Surrogate-model predictions

monoclinic HfO2, I_O-Mg_Hf associate / ML-HSE06 / binding energy E_b (positive if bound) for neutral pair from neutral constituents 5.93 eV
tetragonal HfSiO4 (I41/amd), V_Hf-V_Hf associate / estimated HSE06 / binding energy E_b (positive if bound) for neutral pair from neutral constituents 1.8 eV